InPO4 (indium orthophosphate) in I-4, temperature: 300 K by ML-DFT-r2SCAN -> thermal-conductivity-weighted median phonon lifetime 5.2 ps